# Machine-learning estimates for possibly hypothetical materials (not first-principles results)

At the ML-HSE06+SOC level, Al0.5Ga0.5As0.25Sb0.75/GaAs0.0625Sb0.9375 on InAs(001) (remark: this method failed a lab check) shows a CBO (second layer − the first layer) of -0.3 eV. According to ML-HSE06+SOC, Al0.0625Ga0.9375As/AlAs on In0.25Al0.75As(001) (remark: this method failed a lab check) has a CBO (second layer − the first layer) of 0.2 eV. According to ML-HSE06+SOC, Hg0.625Zn0.3125Mg0.0625Te/Zn0.125Cd0.25Mg0.625Te on CdTe(001) (remark: this method failed a lab check) has a CBO (second layer − the first layer) of 1.2 eV. According to ML-HSE06+SOC, Si0.375Ge0.625/Si0.25Ge0.75 on Si(110) (remark: this method failed a lab check) has a CBO (second layer − the first layer) of 0.0 eV. According to ML-HSE06+SOC, Si0.75Ge0.25/Si0.5Ge0.5 on Si0.40625Ge0.59375(001) (remark: this method failed a lab check) has a CBO (second layer − the first layer) of 0.3 eV. At the ML-HSE06+SOC level, the interface of AlN with Mg0.3125Zn0.6875O, coherently strained to (10−10)-oriented GaN (remark: this method failed a lab check) shows a CBO (second layer − the first layer) of -1.2 eV. According to ML-HSE06+SOC, the interface of Si0.90625Ge0.09375 with Zn0.5625Cd0.4375S0.8125Te0.1875, coherently strained to (001)-oriented GaAs0.875P0.125 (remark: this method failed a lab check) has a CBO (second layer − the first layer) of 0.3 eV. At the ML-HSE06+SOC level, the interface of In0.1875Al0.25Ga0.5625As with In0.25Ga0.75As0.75P0.25, coherently strained to (001)-oriented GaSb (remark: this method failed a lab check) shows a CBO (second layer − the first layer) of -0.2 eV. At the ML-HSE06+SOC level, the interface of In0.1875Ga0.8125As0.625Sb0.375 with In0.4375Ga0.5625As, coherently strained to (001)-oriented InP (remark: this method failed a lab check) shows a CBO (second layer − the first layer) of -0.3 eV. At the ML-HSE06+SOC level, the interface of Ge0.875Sn0.125 with Zn0.5625Cd0.4375S0.625Se0.375, coherently strained to (110)-oriented ZnS0.5Se0.5 (remark: this method failed a lab check) shows a CBO (second layer − the first layer) of 0.2 eV. At the ML-HSE06+SOC level, the interface of InP with In0.5Al0.25Ga0.25As, coherently strained to (001)-oriented InP (remark: this method failed a lab check) shows a CBO (second layer − the first layer) of -0.1 eV. According to ML-HSE06+SOC, Al0.75Ga0.25As0.5625Sb0.4375/In0.125Al0.625Ga0.25As0.5Sb0.5 on Al0.5625Ga0.4375Sb(001) (remark: this method failed a lab check) has a CBO (second layer − the first layer) of 0.0 eV. According to ML-HSE06+SOC, the interface of Hg0.625Cd0.375Se with Al0.3125Ga0.6875As0.1875Sb0.8125, coherently strained to (001)-oriented InP (remark: this method failed a lab check) has a CBO (second layer − the first layer) of 1.5 eV. At the ML-HSE06+SOC level, the interface of Al0.75Ga0.25As0.3125Sb0.6875 with Al0.8125Ga0.1875As0.125Sb0.875, coherently strained to (001)-oriented InAs (remark: this method failed a lab check) shows a CBO (second layer − the first layer) of 0.1 eV. According to ML-HSE06+SOC, the interface of Al0.5625Ga0.4375As with Al0.6875Ga0.3125As0.875P0.125, coherently strained to (001)-oriented AlAs0.875Sb0.125 (remark: this method failed a lab check) has a CBO (second layer − the first layer) of -0.1 eV. At the ML-HSE06+SOC level, the interface of In0.5Al0.5As0.625Sb0.375 with In0.1875Ga0.8125As0.875P0.125, coherently strained to (001)-oriented GaAs (remark: this method failed a lab check) shows a CBO (second layer − the first layer) of -0.2 eV.